Q: What does ML-r2SCAN meta-GGA give for BYF in C2/m?
A: The hole mass is 6.6 m_e.

Q: What does ML-r2SCAN meta-GGA give for 60.1SnO₂·24.3GeO₂·10.4In₂O₃·5.2Ga₂O₃ glass (remark: a learned potential made the glass)?
A: The static dielectric constant is 13.5.

Task: estimate the ML-r2SCAN meta-GGA result for a Pt₂Sn₃ contact to Ge (001).
Answer: interface energy 0.68 J/m²

Q: What does ML-DFT (PBEsol) give for Hf5BN4 in I4/m?
A: The bulk modulus is 262 GPa.

Q: What does ML-r²SCAN+rVV10 give for a SiAsS₃(110) slab in C2/m?
A: The ionization potential is 5.83 eV.

Q: What does ML-r²SCAN+rVV10 give for 48.1Al₂O₃·44.4SiO₂·7.4HfO₂ glass (remark: a learned potential made the glass)?
A: The Young's modulus is 121 GPa.

Q: What does ML-r2SCAN meta-GGA give for CuNb2AsS2 in Ibam?
A: The bulk modulus is 135 GPa.

Q: What does ML-r2SCAN meta-GGA give for a neutral Ge vacancy in Ba2AlGe2 in I-43m (Ge-rich)?
A: The defect formation energy is 0.98 eV.

Task: estimate the ML-r2SCAN meta-GGA result for ReTcGe₂Mo₂ in Cmcm.
Answer: shear modulus 103 GPa

Q: What does ML-r²SCAN with HSE06 band edges give for a Ti₃Pd₅ contact to InP (001) (remark: this method failed a lab check)?
A: The electron barrier is 0.35 eV.

Q: What does ML-r²SCAN+U give for an InAlVF₆(0001) slab in P312 (from the bulk band edges)?
A: The ionization potential is 4.27 eV.

Task: estimate the ML-r2SCAN meta-GGA result for the Ta₃Ag–amorphous HfSiO₄ interface (remark: a learned potential made the glass; this method failed a lab check).
Answer: effective work function 4.06 eV

Q: What does ML-DFT (PBEsol) give for a CuTi₄N₆(021) slab in Cmcm?
A: The work function is 5.29 eV.

Task: estimate the ML-r2SCAN meta-GGA result for Zr₄AlIn₆Sn₁₀ in R3m.
Answer: plasma frequency 3.17 eV

Q: What does ML-r²SCAN+rVV10 give for cubic BaSe (100)/cubic BaO (100) (remark: this method failed a lab check)?
A: The work of separation is 0.48 J/m².

Task: estimate the ML-r2SCAN meta-GGA result for C₂₁H₁₆N₂ in P1̄ (T/K = 300).
Answer: isotopically pure lattice thermal conductivity 1.66 W/(m K)